Crystal; Space group; Method; Shear modulus [GPa]
Rb3CaPuNpO9; P2_1/m; ML-r2SCAN; 32.6